Formula; Space group; System; Method; Remark; Result
Mg2Pd3; #60; Pd/Mg site exchange, charge: 0; ML-r²SCAN; -; site-exchange energy for two neighboring atoms 1.37 eV
Ba8Zr3TiSe2S14; #99; -; ML-QSGW; -; estimated band gap 1.89 eV
junction between Zn0.9375Cd0.0625O and In0.125Al0.5625Ga0.3125N on a (0001) Al0.1875Ga0.8125N substrate; -; -; ML-HSE06 + spin-orbit coupling; this method failed a lab check; ΔEv (Cd0.0625Zn0.9375O relative to In0.125Al0.5625Ga0.3125N) 0.38 eV
Ga2Te2S; #44; (010) face, from the bulk band edges; ML-HSE; -; E_vac − E_VBM 6.09 eV
Hf5Rh4Ru; #123; -; ML-r²SCAN; -; plasma frequency 5.37 eV
PtGe2–β-Ga2O3(010) interface; -; -; ML-r²SCAN; -; interfacial energy 1.42 J/m²
Mg4AlGaPt4; #71; -; ML-r²SCAN; -; formation energy per atom -0.84 eV atom⁻¹
Sc3GaTe6; Cmc21; Sb on Te's site, in the growth that favours it most; ML-r²SCAN+rVV10 with HSE06 band edges; further charges may be stable; defect formation enthalpy with the Fermi energy at midgap 0.90 eV
junction between Al0.625In0.375P and Ga0.625In0.375As on a (001) In0.375Al0.625As substrate; -; -; ML-HSE06 + spin-orbit coupling; this method failed a lab check; ΔEv (In0.375Al0.625P relative to In0.375Ga0.625As) -0.63 eV
monolayer PdS2 on a PdTe2 electrode; -; -; ML-r²SCAN+rVV10 with HSE06 band edges; this method failed a lab check; n-SBH 0.73 eV
Y3BiS6; #148; -; ML-r²SCAN+rVV10; without LO-TO splitting; maximum zone-center phonon frequency (no LO-TO splitting) 336 cm⁻¹
MoCo2Sn3; #65; (001) face; ML-RPBE; -; H adsorption energy (RPBE) -0.70 eV
Sr2CuCa; #123; -; ML-r²SCAN; -; plasma frequency 3.84 eV
B2 BaSe; -; Se-on-Ba antisite (Se_Ba); ML-DD-RSH-CAM; further charges may be stable; (0/1-) defect level above the top of the valence band 1.43 eV
P4/mmm FePd(001) on Ima2 Ba2In2O5(100); -; -; ML-r²SCAN+rVV10 with HSE06 band edges; this method failed a lab check; n-SBH 0.54 eV
amorphous Ge45Sb13Se42; -; -; ML-r²SCAN+rVV10; a learned potential made the glass; modulus of elasticity in tension 33.5 GPa
LiVCl4; #13; -; ML-r²SCAN+rVV10; without LO-TO splitting; maximum zone-center phonon frequency (no LO-TO splitting) 386 cm⁻¹
Y2Sc4TiC2O15; #40; at 300 kelvin; ML-r²SCAN; -; lattice contribution to thermal conductivity in the isotopically pure limit 2.66 W m⁻¹ K⁻¹
SbTe2S6; #44; -; ML-r²SCAN, quasi-harmonic to first order; -; r²SCAN orientation-averaged coefficient of linear thermal expansion at room temperature 19.4 10⁻⁶/K
Ga9S48Se31Si12 glass; -; -; ML-HSE; a learned potential made the glass; estimated gap without tail states 2.42 eV
LaPd5P3; #63; -; ML-r²SCAN; -; rigidity modulus 44.4 GPa
rhombohedral LaAlO3(11-20) covered by rhombohedral Sb2Te3(0001); -; -; ML-r²SCAN+rVV10 with HSE06 band edges; -; ΔEv (Sb2Te3 relative to LaAlO3) 2.65 eV
Er2Ti2O7; #12; -; ML-r²SCAN; -; average lattice thermal conductivity κL at room temperature without isotope scattering (Boltzmann transport equation, r2SCAN) 5.5 W m⁻¹ K⁻¹
Mg2ZrFeRh4; #12; -; ML-r²SCAN; -; rigidity modulus 75 GPa